Estimates, from a fitted model

For each compound: ML-estimated point of fusion [K]; ML-estimated bulk modulus [GPa]; ML-estimated atomic volume [Å^3]; ML-estimated Debye temperature [K]
MnTl2Br6: 674 19 30 125
AlSe: 1375 30 24 243
Tl3AsO3: 678 26 20 139
SrIr4S8 (C2/m): 1697 110 17.7 309
HoErCo2O6: 2039 200 10.3 473
CsScBr4: 927 13 36 134
K8CeO6 (R-3): 1197 42 20 318
YbPd2: 1665 130 17.7 213